Surrogate-model predictions

compound, theory, remark, work of interfacial separation [J/m²]
film of Zn(0001) on hexagonal NbN(10-11), surrogate r2SCAN+rVV10, -, 2.57
film of Co2FeAl(110) on TbAs(100), surrogate r2SCAN+rVV10, -, 2.1
P63/mmc NbSe2(0001) on R-3m CuFeO2(01-12), surrogate r2SCAN+rVV10, this method failed a lab check: work of separation, 0.6
film of Fe4N(110) on RuO2(100), surrogate r2SCAN+rVV10, -, 3.9